Machine-learning estimates, not calculations

estimated r²SCAN+rVV10 gives Fm-3m PtSn2(111) on P-3m1 La2O2S(0001) (remark: this method failed a lab check: work of separation) a work of separation of 0.61 J/m^2.

estimated r²SCAN+rVV10 predicts that hcp Os(0001) deposited on trigonal Pr2O2S(0001) (remark: this method failed a lab check: work of separation) has a work of separation of 1.53 J/m^2.

estimated r²SCAN+rVV10 predicts that hexagonal WS2(0001) deposited on trigonal MgI2(0001) has a work of separation of 0.24 J/m^2.

estimated r²SCAN+rVV10 predicts that Ca(001) bonded to AlN(11−20) (remark: this method failed its lab check) has a work of separation of 1.67 J/m^2.